Machine-learning estimates for possibly hypothetical materials (not calculations):

Li(NH3)NH2 (No. 62) was studied in ML-r2SCAN, where its estimated band gap equals 3.62 eV.
Within ML-r2SCAN+rVV10 with HSE06 band edges, Au(111) (Fm-3m) on a BaMoO4(001) (I4_1/a) substrate (remark: this method failed a lab check) is found to have an n-type Schottky barrier of 2.04 eV.
AlVB4 (P21/c) was studied in ML-r2SCAN, where its modulus of rigidity (G) equals 190 GPa.
Within ML-r2SCAN, a (100)-oriented surface of GaPd2Ge (No. 62) is found to have a r²SCAN adsorption energy of H of -0.05 eV.
Within ML-r2SCAN, a (01-12)-oriented surface of calcium sulfhydrate (No. 164) is found to have an ionisation energy of 5.78 eV.
Within ML-r2SCAN+rVV10, MgIn2Br8 (No. 15) is found to have a m_h of 4.1 m_0.
Within ML-r2SCAN, Rb2H6TeO6Cl2 (No. 14) (remark: without LO-TO splitting) is found to have a highest optical phonon frequency at Γ of 3576 cm^-1.
Within ML-r2SCAN, Mg3Tl4Cd3N8 (No. 2) is found to have a formation enthalpy of 0.08 eV per atom.
A (001)-oriented surface of Nd2Sc2In2O (No. 139) was studied in ML-r2SCAN, where its E_surf equals 0.68 J/m2.
Within ML-r2SCAN, amorphous Fe53Co31Ta16 (remark: a learned potential made the glass) is found to have a dens. of 10.18 g cm⁻³.
Within ML-r2SCAN+rVV10, amorphous Ag52B48 oxide (remark: a learned potential made the glass) is found to have a Young's modulus (Y) of 52.4 GPa.
RaMg(CO3)2 (No. 166) was studied in ML-PBEsol, where its modulus of rigidity (G) equals 31.1 GPa.